Machine-learning estimates, not calculations

When Ag on Be's site next to a vacancy of O in wurtzite BeO in P63mc is calculated with estimated hybrid DFT (HSE06), the complex binding energy (isolated defects minus complex) for neutral defects is 4.95 eV.

When C on Ga's site next to Mo on Ga's site in beta-Ga2O3 in C2/m is calculated with ML-estimated hybrid DFT (HSE06), the complex binding energy (isolated defects minus complex) for (C(Ga)–Mo(Ga))^{•••} formed from C(Ga)^{•} + Mo(Ga)^{••} is 0.04 eV.

We ran estimated hybrid DFT (HSE06) on interstitial Cr next to interstitial Na in wurtzite AlN in P63mc and found that its complex binding energy (isolated defects minus complex) for Fermi energy at mid-gap is -0.29 eV.

We ran ML-hybrid DFT (HSE06) on iodine incorporated on the oxygen sublattice complexed with niobium incorporated on the silicon sublattice in sinoite (Si2N2O) and found that its complex binding energy (isolated defects minus complex) for neutral defects is 2.86 eV.

We ran ML-predicted hybrid DFT (HSE06) on Ag on Ga's site next to Al on In's site in InGaZnO4 in P2/m (an ordered alloy) and found that its complex binding energy (isolated defects minus complex) for (Ag(Ga)–Al(In))^{•} formed from Ag(Ga)^{•} + Al(In)^{×} is 0.37 eV.

We ran estimated hybrid DFT (HSE06) on a cobalt interstitial defect complexed with an oxygen interstitial defect in diamond cubic Si in Fd-3m and found that its complex binding energy (isolated defects minus complex) for (Co(i)–O(i))^{•} formed from Co(i)^{•} + O(i)^{×} is 0.41 eV.

We ran ML-hybrid DFT (HSE06) on aluminum incorporated on the silicon sublattice complexed with a lithium interstitial defect in α-quartz SiO2 in P3221 and found that its complex binding energy (isolated defects minus complex) for neutral defects is 7.39 eV.

We ran estimated hybrid DFT (HSE06) on strontium incorporated on the hafnium sublattice complexed with tellurium incorporated on the oxygen sublattice in m-HfO2 and found that its complex binding energy (isolated defects minus complex) for neutral defects is 3.52 eV.

When nitrogen incorporated on the oxygen sublattice complexed with a manganese interstitial defect in rhombohedral LaAlO3 is calculated with ML-hybrid DFT (HSE06), the complex binding energy (isolated defects minus complex) for (N(O)–Mn(i))′ formed from N(O)′ + Mn(i)^{×} is 0.3 eV.

When scandium incorporated on the aluminum sublattice complexed with zinc incorporated on the aluminum sublattice in corundum (Al2O3) is calculated with surrogate hybrid DFT (HSE06), the complex binding energy (isolated defects minus complex) for neutral defects is 0.2 eV.

We ran ML-estimated hybrid DFT (HSE06) on a native oxygen interstitial complexed with a vanadium interstitial defect in monoclinic ZrO2 in P21/c and found that its complex binding energy (isolated defects minus complex) for (O(i)–vanadium(i))′′′ formed from O(i)′′ + vanadium(i)′ is 0 eV.

We ran estimated hybrid DFT (HSE06) on gallium incorporated on the molybdenum sublattice complexed with rhenium incorporated on the molybdenum sublattice in 2H-MoS2 and found that its complex binding energy (isolated defects minus complex) for Fermi energy at mid-gap is 0.89 eV.

When lithium incorporated on the zirconium sublattice complexed with tellurium incorporated on the oxygen sublattice in ordered Hf0.5Zr0.5O2 in Pc (ordered alloy) is calculated with ML-estimated hybrid DFT (HSE06), the complex binding energy (isolated defects minus complex) for Fermi level at the host's own trapped hole's level is 2.73 eV.

When tin incorporated on the silicon sublattice complexed with yttrium incorporated on the hafnium sublattice in zircon-type HfSiO4 is calculated with ML-predicted hybrid DFT (HSE06), the complex binding energy (isolated defects minus complex) for (Sn(Si)–Y(Hf))′ formed from Sn(Si)^{×} + Y(Hf)′ is -0.03 eV.

When silver incorporated on the zinc sublattice complexed with boron incorporated on the zinc sublattice in wurtzite ZnO is calculated with estimated hybrid DFT (HSE06), the complex binding energy (isolated defects minus complex) for neutral defects is 2.18 eV.

When scandium incorporated on the zinc sublattice complexed with a copper interstitial defect in zinc-blende ZnS in F-43m is calculated with surrogate hybrid DFT (HSE06), the complex binding energy (isolated defects minus complex) for (Sc(Zn)–Cu(i))^{×} formed from Sc(Zn)^{•} + Cu(i)′ is 1.07 eV.